Estimated by a model fitted to DFT

A vacancy of Ga next to interstitial Na in β-Ga2O3 in C2/m was studied in ML-HSE06, where its binding energy (E_F at the CBM, > 0 is attractive) equals 2.72 eV.
Within ML-estimated HSE06, the S–Sn complex (S_O–Sn_In) in bixbyite indium sesquioxide in Ia3̄ is found to have a binding energy (S_O[2+] + Sn_In[+] → (S_O-Sn_In)[3+], > 0 is attractive) of -0.85 eV.
Within surrogate HSE06, the S–O complex (S_C–Oᵢ) in diamond (carbon) is found to have a binding energy (S_C[2+] + Oᵢ[0] → (S_C-Oᵢ)[2+], > 0 is attractive) of 0.27 eV.
Within ML-HSE06, the C–Y complex (C_La–Y_La) in A-lanthanum(III) oxide is found to have a binding energy (E_F at the CBM, > 0 is attractive) of 0.09 eV.
The Cl–K complex (Clᵢ–Kᵢ) in diamond cubic elemental silicon was studied in ML-predicted HSE06, where its binding energy (E_F at the VBM, > 0 is attractive) equals -0.02 eV.
The Hf–vacancy complex (Hf_Mo–V_S) in 2H-molybdenum(IV) sulfide in P6₃/mmc was studied in ML-predicted HSE06, where its binding energy (Hf_Mo[-] + V_S[0] → (Hf_Mo-V_S)[-], > 0 is attractive) equals 0.44 eV.
Within ML-HSE06, the Fe–H complex (Feᵢ–Hᵢ) in monoclinic ordered Hf₀.₅Zr₀.₅O₂ in Pc (atomically ordered alloy) is found to have a binding energy (Feᵢ[0] + Hᵢ[-] → (Feᵢ-Hᵢ)[-], > 0 is attractive) of 0.34 eV.
N on O's site next to a vacancy of Hf in monoclinic HfO2 in P21/c was studied in ML-HSE06, where its binding energy (E_F at the CBM, > 0 is attractive) equals -1.02 eV.
Within ML-HSE06, the Ba–Zn complex (Ba_Zr–Zn_Zr) in monoclinic zirconium oxide is found to have a binding energy (E_F at midgap, > 0 is attractive) of -0.15 eV.
Within ML-predicted HSE06, the Mg–vacancy complex (Mg_Zn–V_Te) in zinc blende ZnTe is found to have a binding energy (E_F at the CBM, > 0 is attractive) of 0.35 eV.
Within estimated HSE06, the Te–Zn complex (Te_O–Zn_Al) in alpha-aluminium oxide in R3̄c is found to have a binding energy (Te_O[+] + Zn_Al[-] → (Te_O-Zn_Al)[0], > 0 is attractive) of 1.16 eV.
Within surrogate HSE06, B on Zn's site next to Cl on O's site in wurtzite ZnO is found to have a binding energy (E_F at the CBM, > 0 is attractive) of -0.3 eV.
Within ML-HSE06, Be on Si's site next to In on Si's site in 4H-SiC in P63mc is found to have a binding energy (neutral defects, > 0 is attractive) of 0.64 eV.
C on N's site next to Te on N's site in wurtzite GaN in P63mc was studied in ML-HSE06, where its binding energy (neutral defects, > 0 is attractive) equals 3.04 eV.
Within ML-predicted HSE06, Ti on W's site next to interstitial C in 2H-WS2 in P63/mmc is found to have a binding energy (Ti_W[-] + Cᵢ[2+] → (Ti_W-Cᵢ)[+], > 0 is attractive) of 1.94 eV.
Within surrogate HSE06, Sr on Ga's site next to interstitial K in zinc-blende GaAs in F-43m is found to have a binding energy (Sr_Ga[-] + Kᵢ[+] → (Sr_Ga-Kᵢ)[0], > 0 is attractive) of 0.48 eV.